At the ML-r2SCAN+rVV10 shifted to the HSE06 gap level, BrHgSeZn (space group Pmma) shows an ideal solar conversion efficiency of a 0.5 micron thick PV cell without phonon-assisted absorption of 7.3 %.